Properties predicted by machine learning.

Formula & Space group & Functional & Remark & Predicted VBM–CBM gap [eV] \\
\hline
Au2 Ga1 Ni1 O6 & C2/c & ML-HSE06 & - & 2.0 \\
C10H20Br3NbO2 & P-1 & ML-HSE06 & - & 2.8 \\
Cs3 F7 Ge1 & P4/mbm & ML-HSE06 & - & 6.7 \\
Ag8 Ge7 O40 Sn1 V8 & Cm & ML-HSE06 & - & 3.1 \\
Ag1 Cl6 Cs2 Np1 & Fm-3m & ML-HSE06 & - & 3.6 \\
Co5 Ge5 Li1 Mo4 & I-4 & ML-HSE06 & - & 1.1 \\
Mg4 S1 Se3 & Pmn21 & ML-HSE06 & - & 3.9 \\
Th3SbAs3 & Pc & ML-HSE06 & - & 0.1 \\
TmMgZn & P-62m & ML-HSE06 & 4f levels left out & 0.0 \\
Al7Cd5Si2Te3As11 & P-1 & ML-HSE06 & - & 1.8 \\
Al1 Hf1 O22 Ta5 W2 & C2/c & ML-HSEsol & - & 4.2 \\
Ca3Mn2PtO9 & P21/c & ML-HSE06 & - & 1.7 \\
Dy1 Pd1 Sb1 & Pnma & ML-HSE06 & 4f levels left out & 0.0 \\
Bi1 Cl6 K2 Tl1 & P4/n & ML-HSE06 & - & 3.6 \\
Ag7 Al1 F27 Fe3 Mg7 O3 & P3 & ML-HSE06 & - & 2.9 \\
Ca4 H21 Ir4 Na4 P3 & P-1 & ML-HSE06 & - & 2.4 \\
La2 S6 Sc1 Y1 & P21/c & ML-HSE06 & - & 3.1 \\
Ga2 S8 Sr1 Y9 & P2/m & ML-HSE06 & - & 0.0 \\
Hg(BrO4)2·6H2O & P-3m1 & ML-HSE06 & - & 4.8 \\
Al2 Hf1 S5 & P-1 & ML-HSE06 & - & 2.0 \\
O4 V1 Zr1 & P21/c & ML-HSE06 & - & 2.3 \\
Ca2 Gd2 Mn2 O19 Rb2 U3 & P21/c & ML-G0W0 with spin-orbit coupling & - & 3.3 \\
Bi7 Ge4 O20 Sc1 & Amm2 & ML-HSE06 & - & 4.1 \\
C13H7F4N & P21 & ML-HSE06 & - & 4.0 \\